{"compound": "NaLi2Mg2SbO6", "space_group": "C2/m", "method": "ML-r2SCAN, quasi-harmonic to first order", "r2SCAN-calculated average linear thermal expansivity at room temperature [ppm/°C]": 16.5}
{"compound": "BiLa4", "space_group": "R-3m", "method": "ML-r²SCAN", "predicted electronic band gap [eV]": 0.00}
{"compound": "(11-21) PtRu2O6 surface", "space_group": "P321", "method": "ML-r²SCAN", "specific surface energy [J/m²]": 1.56}
{"compound": "Ti13Sb17Se12S58 glass (at.%)", "method": "ML-r²SCAN", "remark": "a learned potential made the glass", "static dielectric constant": 17.2}
{"compound": "Fe72Ta15Ti8Co5 glass (at.%)", "method": "ML-r²SCAN", "remark": "a learned potential made the glass; the modulus is about 15% above a fully relaxed glass's", "E [GPa]": 143}
{"compound": "(10-13) AgLa2PO2 surface", "space_group": "P3m1", "system": "from the bulk band edges", "method": "ML-HSE", "ionization potential (IP) [eV]": 3.40}
{"compound": "VCs5S4Cl2", "space_group": "Amm2", "method": "ML-HSE", "predicted electronic band gap [eV]": 2.55}
{"compound": "Sb3AsTe6", "space_group": "P21/m", "method": "ML-r2SCAN+rVV10", "hole effective mass m_h* [m0]": 0.48}
{"compound": "Sb(0001) on La2SiO5(100) (X1 oxyorthosilicate structure)", "method": "ML-r2SCAN+rVV10 with HSE06 band edges", "n-type barrier height [eV]": 3.65}
{"compound": "KRb5Sr2NpSbSe10", "space_group": "Cmcm", "method": "ML-r²SCAN", "shear modulus G [GPa]": 12.0}
{"compound": "Si9H10BrFO2S", "space_group": "P-1", "method": "ML-r2SCAN+rVV10", "hole effective mass m_h* [m0]": 3.4}
{"compound": "Fm-3m PbTe(100) on R-3m TlBiTe2(0001)", "method": "ML-r2SCAN+rVV10", "remark": "this method failed a lab check", "interfacial work of separation [J/m²]": 0.41}
{"compound": "VNbAsO6", "space_group": "P42nm", "method": "ML-r2SCAN+U", "heat of formation [eV atom⁻¹]": -2.30}
{"compound": "GaPO4", "space_group": "P3121", "system": "interstitial Ga (Ga_{i})", "method": "ML-HSE", "remark": "further charges may be stable", "(0/+1) level relative to the valence band maximum [eV]": 5.60}
{"compound": "HgFeSe3", "space_group": "P212121", "method": "ML-r²SCAN", "lattice contribution to the thermal conductivity at room temperature (directional average, single isotope per element, r2SCAN + BTE) [W m⁻¹ K⁻¹]": 0.60}
{"compound": "AlAu3Mn2", "space_group": "P2/m", "method": "ML-r²SCAN", "predicted electronic band gap [eV]": 0.00}
{"compound": "Co4Cs3Fr9Br20", "space_group": "P-1", "method": "ML-r2SCAN+U+rVV10 and HSE06", "high-frequency relative permittivity": 2.84}
{"compound": "InP/GaPSb (87.5% Sb) interface, pseudomorphic on Zn0.875Cd0.125Se(001)", "method": "ML-HSE06+SOC", "remark": "this method failed a lab check", "valence band step from GaP0.125Sb0.875 to InP [eV]": -1.23}
{"compound": "ZnO/In0.0625Al0.875Ga0.0625N interface, pseudomorphic on ZnO(0001)", "method": "ML-HSE06+SOC", "remark": "this method failed a lab check", "conduction band step from ZnO to In0.0625Al0.875Ga0.0625N [eV]": 1.24}
{"compound": "VGaO4", "space_group": "P2/c", "method": "ML-r²SCAN", "high-frequency relative permittivity": 6.42}
{"compound": "Au (100)/1L-arsenene junction", "method": "ML-r2SCAN+rVV10 with HSE06 band edges", "remark": "this method failed a lab check", "n-type barrier height [eV]": 0.73}
{"compound": "Ge39As32S29 glass (at.%)", "method": "ML-r2SCAN with HSE06's shift", "remark": "a learned potential made the glass; this method failed a lab check", "predicted Tauc band gap [eV]": 0.74}
{"compound": "crystalline Cr3CoC4 gate electrode on amorphous ZrO2", "method": "ML-r²SCAN", "remark": "a learned potential made the glass; this method failed a lab check", "effective work function [eV]": 4.21}
{"compound": "orthorhombic ZrPtGe (100) deposited on TiO2 (100) (P42/mnm)", "method": "ML-r2SCAN+rVV10 with HSE06 band edges", "remark": "this method failed a lab check", "n-type barrier height [eV]": 0.40}